formula	symmetry	case	theory	result
C8H5Cl2NO2S4	P-1, #2	absolute temperature 300 K	ML-r²SCAN	lattice thermal conductivity κl in the absence of isotopic disorder 1.24 W/m·K
TlBSe3	P21/c	at 300 K	ML-r²SCAN	lattice thermal conductivity κl in the absence of isotopic disorder 0.38 W/m·K
SrB2S3O13	Pnma	temperature: 300	ML-r²SCAN	κL (avg., isotopically pure, 300 K, r2SCAN-BTE) 1.65 W/m·K
MgLi5SbTe2	P3m1, #156	temperature: 300	ML-r2SCAN+rVV10	κL (avg., isotopically pure, 300 K, r2SCAN-BTE) 2.00 W/m·K
Al4CdS7	Pmn21, #31	absolute temperature 300 K	ML-r²SCAN	lattice thermal conductivity κl in the absence of isotopic disorder 2.69 W/m·K
UBi2Ag2S6	C2/m, #12	absolute temperature 300 K	ML-r2SCAN+rVV10	lattice thermal conductivity κl in the absence of isotopic disorder 0.87 W/m·K
ZnBeSc4Te8	P-43m, #215	absolute temperature 300 K	ML-r2SCAN+rVV10	lattice thermal conductivity κl in the absence of isotopic disorder 3.3 W/m·K
TlBiTi2B4O12	P21/c, #14	temperature: 300	ML-r²SCAN	κL (avg., isotopically pure, 300 K, r2SCAN-BTE) 1.63 W/m·K